ML-r²SCAN predicts that barium strontium calcium fluoride (BaSrCa₄F₁₂) (space group P4/mmm, #123) (at 300 K) has a κL (isotopically pure) of 3 W/m·K.